Rough figures, taken from calculations and perturbed at random.

Applied to the TiGe$_{2}$ (001)/Bi$_{2}$Se$_{3}$ (0001) interface (remark: this method failed a lab check: a barrier's change between two metals on one substrate), approximate r2SCAN+rVV10 with HSE06 band edges gives the Schottky barrier height for electrons as about -0.8 eV.
We report the approximate r2SCAN+rVV10 with HSE06 band edges Schottky barrier height for electrons for Ag (111)/andalusite-type Al$_{2}$SiO$_{5}$ (101) as 2.7 eV.
Question: For Si (111) with a BeAu overlayer (remark: this method failed its lab check), what is the Schottky barrier height for electrons in approximate r2SCAN with HSE06 band edges? Answer: 0.56 eV.
Next is the cubic TaN (100)/RbNdSe$_{2}$ (0001) interface (remark: this method failed a lab check: a barrier's change between two metals on one substrate; 4f levels left out), where approximate r2SCAN+rVV10 with HSE06 band edges puts the Schottky barrier height for electrons at 2.39 eV.
Method: approximate r2SCAN with HSE06 band edges; property: Schottky barrier height for electrons; structure: AlN (0001) with a ZrOs overlayer (remark: this method failed its lab check); value: 2.00 eV.
The Schottky barrier height for electrons obtained with approximate r2SCAN with HSE06 band edges for AlN (0001) with an YRh$_{5}$ overlayer (remark: this method failed its lab check) is 2.94 eV.
For Pt5Ga3 on InAs(110) (remark: this method failed its lab check), we find the approximate r2SCAN with HSE06 band edges Schottky barrier height for electrons to be -0.87 eV.
